Approximate values from a learned model for materials that may not exist (not first-principles results)

[ML-r2SCAN+U] La2CaTeO6 [C2/m, #12]: valence-band density-of-states effective mass = 4.7 mₑ
[ML-r2SCAN with HSE06 band edges] Li3SrP2 [C2/m], P vacancy, in the growth that favours it most (remark: further charges may be stable): formation energy (charge +1, Fermi level at VBM) = 0.12 eV